Estimated by a model fitted to DFT

With ML-estimated r2SCAN+rVV10, we obtain for R-3m Cs2O(0001) on R-3m RbSmS2(0001) a work of separation of 0.4 J/m².

Calculations on Ba (110) on a molybdenum disilicide-structured MoSi<sub>2</sub> (001) substrate with ML-estimated r2SCAN+rVV10 (remark: this method has passed no lab check, and failed one on pairs that react) yield a work of separation of 2.2 J/m².

Calculations on hexagonal Pd<sub>2</sub>Si (0001) on top of α-SnWO<sub>4</sub> (010) with ML-estimated r2SCAN+rVV10 (remark: this method failed a lab check: work of separation) yield a work of separation of 1 J/m².

With ML-estimated r2SCAN+rVV10, we obtain for fcc Rh (111) on top of A15 Cr<sub>3</sub>Si (100) a work of separation of 5.5 J/m².

Calculations on cubic LaRu<sub>2</sub> (111) on top of C15 PrMg<sub>2</sub> (111) with ML-estimated r2SCAN+rVV10 yield a work of separation of 2.5 J/m².

Calculations on fcc Cu (110) on top of cubic Yb (111) with ML-estimated r2SCAN+rVV10 yield a work of separation of 2.7 J/m².

With ML-estimated r2SCAN+rVV10, we obtain for hexagonal V<sub>2</sub>AlC (10-10) on top of cubic CsF (100) (remark: this method failed a lab check: work of separation) a work of separation of 0.4 J/m².

With ML-estimated r2SCAN+rVV10, we obtain for Fm-3m HoS(100) on C2/m Hf2Te(001) a work of separation of 1.1 J/m².

With ML-estimated r2SCAN+rVV10, we obtain for P63/mmc Mg(0001) on Pm-3m AuZn(110) a work of separation of 2 J/m².

Calculations on Fd-3m Pd13Te3(111) on Fd-3m LuRh2(111) with ML-estimated r2SCAN+rVV10 yield a work of separation of 4 J/m².

With ML-estimated r2SCAN+rVV10, we obtain for monoclinic GdNbO<sub>4</sub> (110) on top of cubic SnTe (100) a work of separation of 0.5 J/m².

Calculations on orthorhombic Co<sub>2</sub>Si (100) on top of tetragonal K<sub>2</sub>PdCl<sub>4</sub> (001) with ML-estimated r2SCAN+rVV10 (remark: this method failed a lab check: work of separation) yield a work of separation of 1.1 J/m².

With ML-estimated r2SCAN+rVV10, we obtain for orthorhombic Pd<sub>3</sub>B (110) on top of δ-Ni<sub>2</sub>Si (100) a work of separation of 3.6 J/m².

Calculations on tetragonal Ta<sub>4</sub>N<sub>5</sub> (100) on top of orthorhombic PtGe<sub>2</sub> (010) with ML-estimated r2SCAN+rVV10 yield a work of separation of 2 J/m².

With ML-estimated r2SCAN+rVV10, we obtain for P-6m2 WC(11-20) on R-3m SrZrN2(10-14) (remark: this method failed a lab check: work of separation) a work of separation of 1.8 J/m².

With ML-estimated r2SCAN+rVV10, we obtain for hexagonal Ho (10-10) on top of cubic LaNi<sub>2</sub> (100) a work of separation of 2.7 J/m².

With ML-estimated r2SCAN+rVV10, we obtain for β′-NbRu (110) on top of cubic RbCaF<sub>3</sub> (100) (remark: this method failed a lab check: work of separation) a work of separation of 1.2 J/m².

Calculations on face-centered cubic Ni (110) on top of tetragonal BaTiO<sub>3</sub> (110) with ML-estimated r2SCAN+rVV10 (remark: this method failed a lab check: work of separation) yield a work of separation of 1.4 J/m².

With ML-estimated r2SCAN+rVV10, we obtain for cubic LaZn (110) on top of cubic Sc<sub>4</sub>C<sub>3</sub> (110) (remark: this method failed a lab check: work of separation) a work of separation of 2.2 J/m².

Calculations on cubic YB<sub>6</sub> (111) on top of orthorhombic OsP<sub>2</sub> (001) with ML-estimated r2SCAN+rVV10 (remark: this method failed a lab check: work of separation) yield a work of separation of 2.5 J/m².

With ML-estimated r2SCAN+rVV10, we obtain for hexagonal HfB<sub>2</sub> (10-11) on top of cubic Ir (110) a work of separation of 5.1 J/m².

Calculations on cubic PtAl (100) on top of orthorhombic Fe<sub>3</sub>Al<sub>2</sub>Si<sub>4</sub> (010) with ML-estimated r2SCAN+rVV10 yield a work of separation of 2.7 J/m².

With ML-estimated r2SCAN+rVV10, we obtain for hexagonal Re (0001) on top of cubic GaAs (111)B (remark: this method failed a lab check: work of separation) a work of separation of 2.7 J/m².

Calculations on R-3m CdCl2(0001) on P3m1 CuScS2(11-20) with ML-estimated r2SCAN+rVV10 yield a work of separation of 0.3 J/m².